ML estimates for materials that may not exist.

[ML-r²SCAN+rVV10] 1L-ZrNCl contacted by Sn(101): unrelaxed work of separation = 0.3 J/m²
[ML-r²SCAN+rVV10 with HSE06 band edges] Cd5STe4 (I-4, No. 82), S vacancy (remark: further charges may be stable): transition level above valence band (0/-1) = 1.6 eV
[ML-PBEsol] Hf2N4Zr3 (C2/m, No. 12), (20-1) face: work function = 3.1 eV
[ML-HSE06 on a learned potential's paths] La2WO6 (C2/c), La migration by the vacancy mechanism, charge: 3, path: the easiest: migration barrier = 1.8 eV
[ML-r²SCAN+rVV10] C2/c BiVO4(010)/Pbam Y4C5(100) stack (remark: this method failed a lab check): work of separation = 1.9 J/m²
[ML-r²SCAN+rVV10] Ba3Cr2Se6 (R-3c, No. 167): bulk modulus = 50 GPa
[ML-r²SCAN+rVV10 with HSE06 band edges] 1L-ZrSe2 contacted by ZrSiTe (remark: this method failed a lab check): electron barrier = 0.3 eV
[ML-r²SCAN+rVV10] InSc3Te6 (R3, No. 146): mean linear thermal expansion at 300 K = 12 ppm/K
[ML-r²SCAN+U] Br3H4NV (P63, No. 173): bulk modulus = 16 GPa
[ML-r²SCAN] amorphous Ta69Ga22Nb9 oxide (remark: a learned potential made the glass): static dielectric constant = 16
[ML-r²SCAN+U+rVV10] HfTa2Ni8Mo2O21 (C2): predicted band gap = 2.1 eV
[ML-r²SCAN+rVV10 with HSE06 band edges] P63mc CdS(10-10)/P21/m PbTi3O7(001) heterojunction: valence offset (film less substrate) = 0.5 eV